Surrogate-model predictions for materials that may not exist (not first-principles results).

At the ML-r2SCAN meta-GGA level, Y4Sc3NbSi3Ir2 in Pnma shows an estimated energy band gap of 0.00 eV.

At the ML-HSE06 hybrid DFT level, amorphous SiO2-Sc2O3-MgO-Al2O3 (molar ratio 55.9:18.6:19.9:5.6) (remark: a learned potential made the glass) shows an estimated bandgap with tail states of 5.55 eV.

According to ML-r2SCAN meta-GGA, NaSrScF6 in C2/c, monoclinic has an average electron effective mass of 23.4 m₀.

According to ML-r²SCAN+rVV10, amorphous SiO2-ZrO2-Al2O3 (molar ratio 62:31:7) (remark: a learned potential made the glass) has a formation energy per atom (E_form) of -3.16 eV/atom.

At the ML-r2SCAN meta-GGA level, crystalline Ta3Ru on amorphous HfO2 with 7 O/nm² between them (remark: a learned potential made the glass) shows an ideal work of separation with unrelaxed surfaces of 2.98 J m⁻².

According to ML-r2SCAN meta-GGA, Mg9Ge5 in R-3, rhombohedral has a heat of formation of -0.23 eV/atom.

According to ML-r²SCAN+U and HSE06, FeTa3(VO4)6 in R3, rhombohedral has an ε(0) of 20.9.

According to ML-HSE06 on a learned potential's paths, diffusion of interstitial Ge in InPaGe2O8 in I-4m2, tetragonal (ion charge: 2, path: the easiest) has a diffusion energy barrier of 1.03 eV.

According to ML-r2SCAN meta-GGA, Cu3MgAl2O6 in C2/m, monoclinic has a heat of formation of -2.15 eV/atom.

At the ML-r²SCAN+rVV10 with HSE06 band edges level, tetragonal copper indium diselenide (110) covered by silicon carbide (110) [F-43m] shows a VBM of SiC relative to CuInSe2 of -0.81 eV.

At the ML-r2SCAN meta-GGA level, the 4H-SiC (000-1)–vanadium nitride interface shows an interfacial energy γ of 0.47 J m⁻².

At the ML-HSE06+SOC level, Zn0.6875Cd0.3125S/ZnSe on ZnTe(110) (remark: this method failed a lab check) shows a VBM of Zn0.6875Cd0.3125S relative to ZnSe of -0.37 eV.

According to ML-r2SCAN meta-GGA, a crystalline indium gate electrode on amorphous alumina (remark: a learned potential made the glass) has an ideal work of separation with unrelaxed surfaces of 0.38 J m⁻².

At the ML-r2SCAN meta-GGA level, In11Cu11SbAs in P4/nmm, tetragonal shows a bulk elastic modulus of 81 GPa.

At the ML-r2SCAN meta-GGA level, a Eu2SnO4(211) slab in Pbam, orthorhombic shows an E_surf of 0.84 J m⁻².

At the ML-r²SCAN with HSE06 band edges level, the AlGaSb2 (001)–YNi interface (remark: this method failed a lab check) shows an electron Schottky barrier of 0.20 eV.

At the ML-r²SCAN+rVV10 level, Ca2Y4Sb3N2 in I4/mmm, tetragonal shows an estimated energy band gap of 0.00 eV.

At the ML-r²SCAN with HSE06 band edges level, the α-Ga2O3 (11-20)–tantalum nitride interface (remark: this method failed a lab check) shows an electron Schottky barrier of 0.32 eV.

At the ML-r2SCAN meta-GGA level, Sb2SiAs in Pbca, orthorhombic shows a G of 15.5 GPa.

According to ML-GW (G0W0 from r²SCAN), NaCa2C4N7 in P21, monoclinic has an estimated energy band gap of 6.34 eV.

At the ML-HSE06 on a learned potential's paths level, diffusion of interstitial Ba in BaGeO3 in C2/c, monoclinic (ion charge: 2, path: the easiest) shows a diffusion energy barrier of 0.64 eV.

According to ML-r2SCAN meta-GGA, Hf3Mn4Nb2C6 in R32 has a bare plasma frequency ωpl of 2.02 eV.

According to ML-r2SCAN meta-GGA, La4CuZn3 in P4/mmm, tetragonal has a bare plasma frequency ωpl of 3.81 eV.

At the ML-HSE06+SOC level, ZnO/Al0.375Ga0.625N on GaN(0001) (remark: this method failed a lab check) shows a CBM of Al0.375Ga0.625N relative to ZnO of 0.80 eV.

At the ML-HSE06+SOC level, GaAs0.375P0.25Sb0.375/Si0.21875Ge0.78125 on Si0.5Ge0.5(001) (remark: this method failed a lab check) shows a VBM of GaAs0.375P0.25Sb0.375 relative to Si0.21875Ge0.78125 of 0.08 eV.

According to ML-r²SCAN+rVV10 with HSE06 band edges, the F_{O} defect in MgMoTeO6 in P21212, orthorhombic (remark: further charges may be stable) has a transition level ε(+/0) measured from the VBM of 3.25 eV.

According to ML-r²SCAN+rVV10, the fcc nickel (111)/rhombohedral In5Cl9 (10-11) interface (remark: this method failed a lab check) has a work of separation (WoS) of 0.80 J m⁻².

According to ML-r²SCAN+rVV10, the neutral V_{Ag} defect in BaAgAs in P63/mmc, hexagonal (Ag-rich chemical potentials) has a formation enthalpy of 0.18 eV.

At the ML-r²SCAN+rVV10 level, Bi3ScS6 in R3m, rhombohedral (T = 300 K) shows a phonon thermal conductivity of the isotopically pure crystal of 2.14 W/m·K.

At the ML-r²SCAN+rVV10 with HSE06 band edges level, the ruthenium dioxide (110)/1L-SnS contact (remark: this method failed a lab check) shows an electron Schottky barrier of 1.25 eV.

At the ML-r2SCAN meta-GGA level, the a-SiO2/a-HfO2 interface with Tc–Ge oxide interlayer (cation ratio 75:25) (remark: a learned potential made the glass; this method failed a lab check; the HfO2 is largely crystalline) shows a threshold-voltage change (ΔVTH) of -0.160 V.

At the ML-r²SCAN+U level, Sr3MnAlPtO9 in P-3m1, trigonal shows a heat of formation of -2.45 eV/atom.